These calculated values have been blurred a little, so none is exact

| Formula | Symmetry | Case | Method | Remark | Result |
|---|---|---|---|---|---|
| Al2O3 | - | N(O) diffusing via V(O), q = +1, corundum | approximate HSE06 | - | kinetic barrier to long-range diffusion (in all three dimensions) 2.13 eV |
| monoclinic HfO2 | - | calcium on the hafnium site beside aluminum on the hafnium site | approximate HSE06 | the host may rearrange around Al_Hf–Ca_Hf(0); the host may rearrange around Ca_Hf(0) | binding energy with pair and constituents neutral 1.32 eV |
| 4H-SiC | P63mc | nearest-neighbor pair of a Si vacancy and Cl substituting for C | approximate HSE06 | v_Si can rearrange into a lower defect | binding energy when E_F lies at the valence band's top 3.42 eV |
| ZrO2 | - | Na in interstitial configuration in the +1 charge state, monoclinic | approximate HSE06 | - | migration barrier (within the (-1 0 2) plane) 1.64 eV |